Estimated by a model fitted to DFT

tin (100) coating on N-ended ε-Fe2N-structured ditantalum nitride (0001) by ML-estimated r²SCAN+rVV10 (remark: this method has passed no lab check, and failed one on pairs that react) → ideal work of separation (W_sep) 0.98 J/m^2
body-centered cubic molybdenum (110) on hexagonal Mo2GaC (10-10) by ML-estimated r²SCAN+rVV10 → separation work 3.22 J/m^2
Fddd TiGe2(010) on Fm-3m Cu(100) by ML-estimated r²SCAN+rVV10 → separation work 2.5 J/m^2
orthorhombic silicon diselenide (100) on rhombohedral Bi2Te2Se (0001) by ML-estimated r²SCAN+rVV10 → separation work 0.14 J/m^2